Estimates, from a fitted model

For each compound: ML-estimated hardness [GPa]; ML-estimated Debye temperature θ_D [K]; ML-estimated total thermal conductivity [W/m·K]; ML-estimated enthalpy of formation from the elements [eV/atom]
Hf0.5Nd0.5B2, 16 650 46.7 -0.84
EuMnSi, 4.4 280 3.69 -0.52
Ga0.608Fe2.94Ni0.152Ge0.3, 4.5 380 12.5 -0.13
Ti0.79Hf0.21C (Fm-3m), 28 770 34.6 -0.98
MnCu2Ni, 2.5 350 71 -0.06
Ti0.91Al0.09, 4.0 420 8.1 -0.11
CrBFeCoNi, 7.3 470 7.2 -0.23
MgGe4CO5N4, 7.3 430 4.66 -1.24
Mn5.3Fe0.7PrGe6 (P6/mmm), 7.2 440 2.91 -0.33
SnBW (Cmcm), 10 370 22.0 -0.10
YbZn2N2, 9 430 6.3 -0.77
Nd2Cu3P, 5.3 260 12.9 -0.63
Ta0.34W0.66C, 21 600 46.7 -0.35
VIn, 3.3 330 9.3 -0.04
Ti0.82Ta0.05Mo0.05Ga1.08, 5.1 410 16.5 -0.46
Pr2SiSn, 3.4 260 10.4 -0.85
YVB4, 22 910 15.3 -0.76